A fitted model's guesses for known or invented materials (not calculations):

Li6N19Sb3 (R-3, #148); ML-r²SCAN+rVV10; conduction-band effective mass 1.3 mₑ
Cu4O17P4SrTi (P4212, #90); ML-DFT-r2SCAN; conduction-band effective mass 18 mₑ